According to ML-r²SCAN, Pd2 Sr6 Zn1 [P3̄1m, no. 162] has a shear modulus μ of 9.6 GPa.
At the ML-r²SCAN level, Sm5ScSn3Bi4 [I-4m2] (remark: 4f levels left out) shows an estimated bandgap energy of 0.00 eV.